ML estimates for materials that may not exist (not simulated directly)

ML-HSE06 gives tetragonal BaZr4O9 [I-4] a predicted bandgap energy of 5.28 eV.
ML-HSE06 gives hexagonal YTa7O19 (yttrium heptatantalate) [P-6c2] a predicted bandgap energy of 4.81 eV.
an ML model of an optimally tuned hybrid with spin-orbit coupling predicts that rhombohedral Mg25Al2O28 [R-3m] has a predicted bandgap energy of 8.36 eV.
ML-HSE06 gives orthorhombic GeSc2O4 [Imma] a predicted bandgap energy of 2.81 eV.
ML-HSE06 gives triclinic UTaZn2N4 [P-1] a predicted bandgap energy of 0.29 eV.
ML-HSE06 predicts that triclinic Cs2TcI2Br4 [P1] has a predicted bandgap energy of 2.26 eV.
ML-HSE06 predicts that monoclinic Rb4HgF7 [C2/m] has a predicted bandgap energy of 1.59 eV.
ML-HSE06 gives triclinic BaAl2HfO6 [P-1] a predicted bandgap energy of 6.13 eV.
ML-HSE06 predicts that orthorhombic RbWO2(PO4) [Immm] has a predicted bandgap energy of 4.43 eV.
ML-HSE06 gives hexagonal Ni2OF3 [P6_3mc] a predicted bandgap energy of 2.45 eV.
ML-HSE06 predicts that orthorhombic Li2SiTeSe2 [Cmc2_1] has a predicted bandgap energy of 2.94 eV.
ML-HSE06 predicts that triclinic Co4GeO4 [P-1] has a predicted bandgap energy of 0.88 eV.